Estimates for ideal, clean interfaces

{"formula": "FeNi3 (110)/MoGe2 (101) junction", "xc": "ML-predicted r²SCAN+rVV10", "work of separation (WoS) [J/m2]": 3.85}
{"formula": "cubic GaN (111)A/AgAlTe2 (103) junction", "xc": "ML-predicted r²SCAN+rVV10", "work of separation (WoS) [J/m2]": 1.81}
{"formula": "NbGe2 (10-10)/PdSb2 (100) junction", "xc": "ML-predicted r²SCAN+rVV10", "work of separation (WoS) [J/m2]": 1.85}
{"formula": "CuZn (110) on Ti-terminated Ti5Si3 (0001)", "xc": "ML-predicted r²SCAN+rVV10", "remark": "this method has passed no lab check, and failed one on pairs that react", "interfacial cleavage energy [J/m2]": 3.34}
{"formula": "CoSn (10-10)/Nb5N6 (10-10) junction", "xc": "ML-predicted r²SCAN+rVV10", "work of separation (WoS) [J/m2]": 3.13}
{"formula": "LaPt2 (110)/Tc (0001) junction", "xc": "ML-predicted r²SCAN+rVV10", "work of separation (WoS) [J/m2]": 3.46}
{"formula": "TaB2 (10-12)/tetragonal GeO2 (100) junction", "xc": "ML-predicted r²SCAN+rVV10", "remark": "this method failed a lab check: work of separation", "work of separation (WoS) [J/m2]": 2.08}
{"formula": "WC (10-10)/Ba2ZnSb2 (010) junction", "xc": "ML-predicted r²SCAN+rVV10", "remark": "this method failed a lab check: work of separation", "work of separation (WoS) [J/m2]": 1.26}
{"formula": "FeNi3 (110)/In (101) junction", "xc": "ML-predicted r²SCAN+rVV10", "work of separation (WoS) [J/m2]": 2.86}
{"formula": "R-3m RbTmS2(0001) on Cmc21 Cs2S3(110)", "xc": "ML-predicted r²SCAN+rVV10", "work of separation (WoS) [J/m2]": 0.5}
{"formula": "Na (111)/LuRh2 (111) junction", "xc": "ML-predicted r²SCAN+rVV10", "work of separation (WoS) [J/m2]": 1.7}
{"formula": "Ni2B (110)/Ti3Se4 (10-10) junction", "xc": "ML-predicted r²SCAN+rVV10", "work of separation (WoS) [J/m2]": 2.24}
{"formula": "Ta (110) on LiF (001)", "xc": "ML-predicted r²SCAN+rVV10", "remark": "this method failed a lab check: a work of adhesion's change between two substrates", "interfacial cleavage energy [J/m2]": 0.38}
{"formula": "P6/mmm VB2(10-12) on I4/mmm Ca4Sb2O(001)", "xc": "ML-predicted r²SCAN+rVV10", "remark": "this method failed a lab check: work of separation", "work of separation (WoS) [J/m2]": 1.5}
{"formula": "TbHg (110)/Bi4Si3O12 (110) junction", "xc": "ML-predicted r²SCAN+rVV10", "remark": "this method failed a lab check: work of separation", "work of separation (WoS) [J/m2]": 2.58}
{"formula": "Pt5Se4 (001)/ScGe2 (010) junction", "xc": "ML-predicted r²SCAN+rVV10", "work of separation (WoS) [J/m2]": 2.26}